Machine-learning estimates, not calculations

Task: estimate the ML-r2SCAN+rVV10 result for Al(001) on orthorhombic perovskite-structured SrHfO₃(001) (remark: this method failed a lab check: a work of adhesion's change between two substrates).
Answer: interface separation energy 1.4 J/m^2

Task: estimate the ML-r2SCAN+rVV10 result for a Fm3̄m HoTe(100)/F4̄3m InP(110) junction (remark: this method failed a lab check: work of separation).
Answer: work of separation per unit area 0.9 J/m^2